Output of a DFT surrogate for possibly hypothetical materials:

ML-r2SCAN predicts that the c-BN(001)–Pt3Pb interface has a γ_int of 4.24 J m⁻².
ML-r2SCAN predicts that the GaN(0001)–Pt5Ga3 interface has a γ_int of 1.10 J m⁻².
ML-r2SCAN gives the CdTe(001)–Gd3Si5 interface a γ_int of -0.06 J m⁻².
ML-r2SCAN predicts that the GaP(100)–TiN interface has a γ_int of 1.78 J m⁻².
ML-r2SCAN predicts that the ZnTe(001)–Rh2P interface has a γ_int of 1.13 J m⁻².
ML-r2SCAN gives the ZnO(000-1)–Ni interface a γ_int of 1.80 J m⁻².
ML-r2SCAN gives the AlGaN2(000-1)–VP interface a γ_int of 1.36 J m⁻².
ML-r2SCAN gives the GaN(0001)–TiPt8 interface a γ_int of 0.69 J m⁻².
ML-r2SCAN predicts that the AlN(10-10)–ScPd3 interface has a γ_int of 1.69 J m⁻².
ML-r2SCAN predicts that the InGaP2(110)–ErSi interface has a γ_int of -0.45 J m⁻².
ML-r2SCAN gives Yb on c-BN(110) a γ_int of 2.48 J m⁻².
ML-r2SCAN predicts that the Si(111)–InBi interface, with interfacial Cl has a γ_int of 0.20 J m⁻².
ML-r2SCAN gives LaH2 on GaAs(001) a γ_int of -0.90 J m⁻².
ML-r2SCAN predicts that the O-terminated diamond(111)–CoAl interface has a γ_int of -4.86 J m⁻².
ML-r2SCAN predicts that the F-terminated diamond(100)–TiNi3 interface has a γ_int of -1.77 J m⁻².
ML-r2SCAN gives the CdS(0001)–Zr2Ag interface a γ_int of -1.42 J m⁻².